Estimated by a model fitted to DFT

monoclinic HfO2, N on O's site next to Na on Hf's site by ML-predicted HSE06 → binding energy for E_F pinned at the host's own trapped hole's level 2.19 eV
wurtzite AlN, interstitial Na adjacent to the As_N substitutional defect by estimated HSE06 → binding energy associated with As_N(+3) + Na_i(+1) → As_N–Na_i(+4) -0.92 eV
α-Al2O3, Re on Al's site next to Se on O's site by ML-predicted HSE06 → binding energy (positive if they attract) (between neutral defects) 0.66 eV
4H-SiC, first-neighbour pair formed by the C monovacancy and interstitial Co by ML-HSE06 → binding energy (positive if they attract) (v_C(-1) + Co_i(0) → v_C–Co_i(-1)) 3.33 eV
wurtzite GaN, Sc on Ga's site next to Sr on Ga's site by estimated HSE06 → binding energy (positive if they attract) (between neutral defects) 0.06 eV
c-Si, C_i interstitial next to a Co interstitial by ML-predicted HSE06 → complex binding energy, C_i(0) + Co_i(+1) → C_i–Co_i(+1) 0.99 eV
alpha-quartz SiO2 (P3221), Li_Si-Te_O complex by ML-estimated HSE06 → energy lowering upon pairing, Li_Si(+1) + Te_O(+1) → Li_Si–Te_O(+2) 7.79 eV